compound  symmetry  system  method  result
Y₄TaNb₃Ni₄Ge₄  No. 47  -  ML-DFT (r2SCAN)  spectral reflectance R(λ) at 450 nm 48.2 %
HfNiGe  No. 43  -  ML-DFT (r2SCAN)  universal elastic anisotropy index 0.121
ZnVO₃  No. 11  -  ML-hybrid DFT (HSE06)  normal-incidence reflectance below the band gap 0.122
CsRuO₄  No. 88  -  ML-DFT (r2SCAN)  energy separation to the next valence band of the same spin 0.283 eV
RbMnPuCl₆  No. 163  -  ML-r2SCAN+U shifted to the HSE06 gap  ordinary-ray index of refraction at a wavelength of 589 nm 1.65
TaNbAs₂  No. 44  -  ML-DFT (r2SCAN)  interband ε_2 at 3 eV 16.9
Ta2V2W3  C2/m  -  ML-DFT (r2SCAN)  transverse speed of sound 2.15 km s⁻¹
Mn3PtS6  R-3  -  ML-DFT (r2SCAN)  energetic preference for ferromagnetism over the lowest-lying alternative ordering -22 meV per magnetic atom
Be4Al6O12Te  I-43m  at 300 K  ML-DFT (r2SCAN)  phononic thermal diffusivity 7.7 mm²/s
Sr₇Hf₃O₁₅  No. 1  -  ML-r2SCAN shifted to the HSE06 gap  RI at 589 nm 1.85
Ni₄Sn₃O₁₀  No. 139  -  ML-DFT (r2SCAN)  polaron-renormalized electron effective mass 0.356 m_e
Ba₅Ca₅Al₆F₃₈  No. 87  -  ML-r2SCAN shifted to the HSE06 gap  ordinary-ray index of refraction at a wavelength of 589 nm 1.47